Machine-learning estimates, not calculations

Crystal	Theory	Remark	Work of separation W_sep [J/m²]
fcc cobalt(100) grown on ferroelectric orthorhombic hafnium oxide (110)	ML-r2SCAN+rVV10	this method failed a lab check: work of separation	1.87
hexagonal molybdenum disulfide (0001) grown on orthorhombic Rb₂PtS₂(011)	ML-r2SCAN+rVV10	-	0.37
rhenium(0001) in contact with Mo-terminated rhombohedral MoB2-type molybdenum diboride (0001)	ML-r2SCAN+rVV10	this method has passed no lab check, and failed one on pairs that react	5.22
hexagonal SrAg₅(112̄1) grown on rhombohedral lithium niobate (112̄0)	ML-r2SCAN+rVV10	this method failed a lab check: work of separation	1.07
tetragonal tin(110) grown on tetragonal copper gallium diselenide (101)	ML-r2SCAN+rVV10	this method failed a lab check: work of separation	0.68
cadmium(0001) in contact with V-terminated A15-type trivanadium silicide (001)	ML-r2SCAN+rVV10	this method has passed no lab check, and failed one on pairs that react	2.25
cubic iron(II,III) oxide (110) grown on monoclinic gallium oxide (100)	ML-r2SCAN+rVV10	this method failed a lab check: work of separation	1.06
antifluorite diiridium phosphide (100) grown on tetragonal zirconium monosulfide (001)	ML-r2SCAN+rVV10	-	2.76
CsCl-type HoHg(100) grown on cubic cadmium fluoride (110)	ML-r2SCAN+rVV10	this method failed a lab check: work of separation	3.6
lead(111) in contact with fluorite-type barium fluoride (111)	ML-r2SCAN+rVV10	this method failed a lab check: a work of adhesion's change between two substrates	0.31
fcc rhodium(111) grown on orthorhombic SrSi₆N₈(010)	ML-r2SCAN+rVV10	this method failed a lab check: work of separation	3.03
WC-type molybdenum phosphide (101̄1) grown on cubic Laves phase HfMo₂(110)	ML-r2SCAN+rVV10	-	4.53
monoclinic Pt₃Si(110) grown on cubic indium antimonide (100)	ML-r2SCAN+rVV10	this method failed a lab check: work of separation	1.81
P63/mmc Cd(10-10) on Fdd2 Y3Ge5(011)	ML-r2SCAN+rVV10	-	1.35
orthorhombic V₂B₃(010) grown on cubic silicon(100)	ML-r2SCAN+rVV10	this method failed a lab check: work of separation	3.68
orthorhombic platinum silicide (101) grown on MAX-phase Ti₂AlN(101̄0)	ML-r2SCAN+rVV10	-	2.22